Estimates, from a fitted model

# ML-estimated atomic volume [Å³]; ML-estimated thermal conductivity [W/(m K)]; ML-estimated melting point T_m [K]; ML-estimated highest phonon frequency [cm-1]
P9Au3C5 18.4, 5.2, 790, 1331
Rb2CrSe3O13 16.0, 1.4, 660, 1026
Sm2P5Rh3 16.5, 7.8, 1700, 397
EuPd2.96Ni0.04 17.6, 15, 1700, 193
K4SnSe4 34, 0.8, 990, 238
Zn3P4H28N2O24 9.0, 0.9, 600, 3412
Eu2CdBiSb 31, 0.79, 1200, 152
Cs3TbGe3H2O10 17.2, 1.1, 1200, 1541
Ga2Se2.7S0.3 24, 1.6, 1300, 357
ZnP2H2S6 19.9, 2.0, 630, 1630
Y0.02Zr0.98 23, 19, 1900, 164
EuAs4SO12 14.5, 2.6, 920, 1066
Hf3Pd5 17.0, 13, 1900, 189
CdBiS1.2Te0.8Br 27, 0.47, 940, 264
Zn3V2H4O10 10.5, 2.1, 930, 2320
Ba0.99Ga0.01Cl2 30, 1.6, 1200, 176